README: all listed values are machine-learned estimates of what the stated method would give and should not be cited as calculations or measurements. Some random noise has been added.

At the ML-HSE level, the binding energy (energy released when two neutral defects form a neutral pair) for one Si atom in place of a host W atom next to a single Au adatom in 1L WSe2 is about 1.33 eV.
Note that the ML-HSE binding energy (positive if they attract) (between neutral defects) for interstitial Hf next to interstitial Zn in zinc-blende GaP (F-43m) is 0.5 eV.
Using ML-HSE, we find that the pair binding energy for neutral defects (positive = bound) for the Cr(In)-Cr(i) associate in CuAu-type InGaAs2 (an ordered alloy) is about 1.3 eV.
Within the ML-HSE approximation, the binding energy (positive if they attract) (between neutral defects) for the C–O complex (C_{O}–O_{i}) in rhombohedral perovskite LaAlO3 takes the value 2.88 eV.
ML-HSE predicts the association energy (energy cost of separating the pair) for neutral defects for Sb on Zn's site next to interstitial N in zinc-blende ZnSe (F-43m) to be 3.06 eV.
With the ML-HSE functional, the pairing energy (energy released on pairing) for neutral defects for the (W_Zn + V_Zn) complex in InGaZnO4 (P2/m, an ordered alloy) works out to 4.53 eV.
Question: For the aluminum-palladium pair (Al(i)–Pd(i)) in zinc telluride (ZnTe), what is the binding energy (neutral defects, > 0 is attractive) in ML-HSE? Answer: 1.4 eV.
Note that the ML-HSE binding energy (positive if they attract) (between neutral defects) for the Cu_In-V_O associate in bixbyite indium(III) oxide (Ia-3, cubic) is 2.81 eV.
